Surrogate-model predictions

| Crystal | Functional | Remark | W_sep [J m⁻²] |
|---|---|---|---|
| Co(111) (Fm-3m)/MnTe(10-12) (P6_3/mmc) interface | surrogate r2SCAN+rVV10 | this method failed a lab check: work of separation | 1.72 |
| NbO(110) (Pm-3m)/CaPtO3(110) (Cmcm) interface | surrogate r2SCAN+rVV10 | this method failed a lab check: work of separation | 3.95 |
| PtCoO2(0001) (R-3m)/BaMoO3(111) (Pm-3m) interface | surrogate r2SCAN+rVV10 | - | 5 |
| TaNi2(001) (I4/mmm)/AuSn4(110) (Ccce) interface | surrogate r2SCAN+rVV10 | - | 2.97 |